ML estimates.

We ran ML-r2SCAN meta-GGA on Be3Ir on amorphous ZrO2 with 4.5 O/nm² between them (remark: a learned potential made the glass) and found that its unrelaxed work of adhesion is 4.28 J m-2.